Neural-network predictions for materials that may not exist.

1. Cu$_4$La [Pmm2]: ML-r2SCAN minimum plasma frequency 2.94 eV